Learned estimates of DFT results for materials that may not exist (not simulated directly).

1. Pnma GdAlO3(100) on Fm-3m CsF(110): ML-r2SCAN+rVV10 with HSE06 band edges (remark: 4f levels left out) valence band lineup (GdAlO₃ measured from CsF) 1.90 eV
2. MnV₄O₁₀·4H₂O(100) (P1̄, triclinic), from the bulk band edges: ML-r2SCAN+U IP 5.72 eV
3. a-HfSiO₄ with a FeNi metal gate: ML-DFT-r2SCAN (remark: a learned potential made the glass; this method failed a lab check) gate electrode EWF 4.48 eV
4. amorphous Hf71Mg29 oxide: ML-r2SCAN+rVV10 (remark: a learned potential made the glass) per-atom formation energy -3.57 eV atom⁻¹
5. Mg₄Ca₄O₁₁ (Pm, monoclinic): ML-r2SCAN+U me* 1.74 m0
6. Pt₇Np(100) (Fm3̄m, cubic): ML-DFT-PBEsol surface formation energy 1.87 J/m2
7. MgZnSe₂ (R3m, rhombohedral): ML-DFT-r2SCAN effective mass of holes 0.93 m0
8. a-ZrO₂ with a WPt metal gate: ML-DFT-r2SCAN (remark: a learned potential made the glass) unrelaxed work of adhesion 2.50 J/m2
9. amorphous tin-germanium-tellurium (13 at.% Sn, 17 at.% Ge and 70 at.% Te): ML-r2SCAN with HSE06's shift (remark: a learned potential made the glass; this method failed a lab check) predicted Tauc band gap 0.35 eV
10. Nb5Pb2Te2 (I4/mmm): ML-r2SCAN+rVV10 elastic shear modulus 26.2 GPa
11. orthorhombic LaScO₃ (111)/hexagonal WSe₂ (0001) junction: ML-r2SCAN+rVV10 with HSE06 band edges valence band lineup (LaScO₃ measured from WSe₂) -1.22 eV
12. Sn₂IrCu₆ (P6̄2m, hexagonal): ML-DFT-r2SCAN bulk modulus 140 GPa
13. CuBiBr₄ (I4₁/a, tetragonal): ML-DFT-r2SCAN me* 0.73 m0
14. Pb-doped Au at 750 K: ML-DFT-r2SCAN Gibbs free energy of grain boundary segregation -0.45 eV
15. Mn₄HfC₅ (R3̄m, rhombohedral): ML-r2SCAN, quasi-harmonic to first order r²SCAN orientation-averaged coefficient of linear thermal expansion at 300 K 7.2 ppm/K
16. tetragonal V₃B₂ (100)/rhombohedral KSmS₂ (0001) interface: ML-r2SCAN+rVV10 (remark: this method failed a lab check) work of separation 0.75 J/m2